{"formula": "triclinic NaPO₃ (sodium metaphosphate)", "sg": "P1̄, No. 2", "case": "Mg at an interstitial site (Mgᵢ)", "xc": "ML-HSE06", "remark": "further charges may be stable", "ε(+/0) − Ev [eV]": 5.32}
{"formula": "rhombohedral Ag₃BO₃ (silver(I) orthoborate)", "sg": "R3̄c, No. 167", "case": "Ni at the Ag position (Ni_{Ag})", "xc": "ML-r2SCAN with HSE06 band edges", "remark": "further charges may be stable", "ε(+/0) − Ev [eV]": 1.39}
{"formula": "trigonal PtS₂ (platinum(IV) sulfide)", "sg": "P3̄m1, No. 164", "case": "Al at the S position (Al_{S})", "xc": "ML-DD-RSH-CAM", "remark": "further charges may be stable", "ε(+/0) − Ev [eV]": 0.38}
{"formula": "orthorhombic SnS (tin(II) sulfide)", "sg": "Pnma, No. 62", "case": "In at the Sn position (In_{Sn})", "xc": "ML-HSE06", "remark": "further charges may be stable", "ε(+/0) − Ev [eV]": 0.24}